Estimates, from a fitted model

For each compound: ML-estimated Poisson ratio; ML-estimated melting temperature T_m [kelvin]; ML-estimated shear modulus [GPa]
La2SiPd2O9, 0.33 1652 54
AgBN6Ti3, 0.33 1714 69
Nb8Se, 0.34 2060 59
Mo5O0.04Si0.96B2, 0.27 2506 150
PdCr, 0.30 1858 79
TaS, 0.28 2243 100
Eu2HoNbO7, 0.28 2237 75
Cl2H5O5Se3, 0.29 392 10
CrTi2Sc2GeC4, 0.23 2229 110
trigonal Hf0.84Ti0.16Se2 (P-3m1), 0.22 1547 23
Zn12Nd3S10Cl13, 0.30 1049 19
Tl3Na3Li2Se7, 0.31 769 10
BeF1.2Cl0.8, 0.19 680 15
cubic HfSi0.7736C0.1934 (Fm-3m), 0.23 2611 100
V0.98F0.02, 0.38 2141 44
Ag2Se0.93S0.07, 0.41 1071 12
I4/mmm V7Ge, 0.32 1911 76
Tb6Ho2Si6SO27, 0.30 1940 65
Ti0.1Zr0.9B2, 0.13 3346 230
Na0.95Ag0.05F, 0.25 1081 27
FeSm2BaSe5, 0.27 1555 28
Fe2Ni3Ge3O12, 0.30 1627 77
SnFe4Zn9K6S19, 0.29 1168 17
Mg0.97Mn0.03O2H2, 0.17 1000 37